Predictions of a model fitted to DFT for possibly hypothetical materials (not calculations)

With ML-DFT-r2SCAN, we obtain for yttrium in aluminum at 750 K a free energy of grain boundary segregation of -0.91 eV.
Calculations on hexagonal CdS (10$\bar{1}$0) covered by Ag$_{2}$F (10$\bar{1}$0) with ML-r²SCAN+rVV10 with HSE06 band edges (remark: this method failed a lab check) yield an n-type SBH of 0.66 eV.
With ML-DD-r²SCANH with spin-orbit coupling, we obtain for aluminium vanadate in I4$_{1}$/a an estimated band-gap energy of 4.32 eV.
Calculations on AcInBiSb in P21/m with ML-DFT-r2SCAN yield a bulk modulus of 47.5 GPa.